Estimates, from a fitted model

For each compound: ML-estimated formation enthalpy [eV/atom]; ML-estimated hardness [GPa]; ML-estimated Debye temperature [K]
Nb2Cu2O7 | -2.11, 6.0, 400
CsTeI3 | -0.81, 0.62, 100
Cd3B6SbH29 | 0.03, 1.34, 230
monoclinic Sr6O5 (C2/m) | -2.77, 3.92, 340
CeSc | -0.09, 0.59, 180
hexagonal ZrMn3 (P63/mmc) | -0.20, 7.2, 380
monoclinic SrTaCl7 (P21/m) | -1.96, 1.09, 170
monoclinic Na2Mo2O7 (P21/c) | -2.10, 2.72, 340
Na3P7 | -0.36, 2.34, 290
NaPrCl4 | -2.52, 0.71, 220
LiH2BiO3 | -1.34, 2.52, 280
CsYb2InSe5 | -1.57, 2.17, 170
YTeCl | -2.03, 1.89, 200
GdRhO3 | -2.45, 11.7, 410
Ag2RuO3 | -0.66, 3.83, 240
Pd2S | -0.27, 2.33, 240
CsLaSe2O8 | -1.81, 2.48, 270
Ag3S2O7 | -1.11, 1.40, 220
Na5Mn6ReO18 | -1.96, 4.35, 440
hexagonal Ni0.81Au0.19 (P63/mmc) | 0.00, 2.09, 340
MnLa3InO7 | -3.11, 6.6, 370
MgH4(BrO)2 | -1.36, 0.87, 260
Co3As | -0.14, 5.1, 350
Cs3Mo2As5 | -0.42, 2.50, 150
Rb2KYb3F12 | -3.89, 2.91, 290
hexagonal NaYbCl4 (P-6) | -2.43, 0.99, 210
Nd3B11 | -0.56, 24.3, 710
W0.9Mo0.1N0.86 | -0.31, 22.8, 480
Cs2TePbCl8 | -1.38, 0.67, 130
Sb2Se5 | -0.17, 0.73, 170
BaBi2 | -0.76, 1.24, 140
HfZr5Ga8C12 | -0.42, 9.7, 530